Estimates, from a fitted model

Table. ML-estimated Debye temperature [K].
Mn₆Br₇: 171
Ti₅P₄: 546
Ca₀.₂₅Eu₀.₇₅Ni₃: 308
Pr₂As₃Si₅: 357
NaLa₂Co₂: 158
Sc₀.₉₉Co₀.₀₁O₂: 660
Ce4Sb3Se: 217
AgGe₂As₃: 252
Li0.3TaSe0.1S1.9: 260
Fe2Ir2O7: 456
Sr₂V₄O: 270
RbNi₂As₂: 202
LaRh₂C: 275
CaNd₂O₄: 401
BaLi2P3: 360
ZrSi₀.₅As₀.₇Se₀.₀₄Te₀.₇₆: 272